{"compound": "barium fluoride (BaF2)", "space_group": "Fm-3m", "system": "La substitutional on Ba (La_Ba), defect formation energy minimized over growth conditions", "method": "ML-r2SCAN with HSE06 band edges", "remark": "further charges may be stable", "E_form (EF at midgap) [eV]": -2.67}
{"compound": "Cs1 K1 Te5", "space_group": "Cm", "system": "Tb substitutional on K (Tb_K), defect formation energy minimized over growth conditions", "method": "ML-r2SCAN with HSE06 band edges", "remark": "further charges may be stable", "E_form (EF at midgap) [eV]": 1.28}
{"compound": "Sm6Nb8Zn3O32", "space_group": "P21/m", "system": "Nb on Zn's site, in the growth that favours it most", "method": "ML-r2SCAN with HSE06 band edges", "remark": "further charges may be stable", "E_form (EF at midgap) [eV]": -2.15}
{"compound": "HfSnSi2O7", "space_group": "C2", "system": "Co on Hf's site, in the growth that favours it most", "method": "ML-r2SCAN with HSE06 band edges", "remark": "further charges may be stable", "E_form (EF at midgap) [eV]": 0.04}